ML estimates for possibly hypothetical materials (not simulated directly).

| Crystal | Theory | Remark | Interface separation energy [J/m2] |
|---|---|---|---|
| Au(001) coating on CaWO4(112) (scheelite structure) | ML-r²SCAN+rVV10 | this method failed a lab check | 0.5 |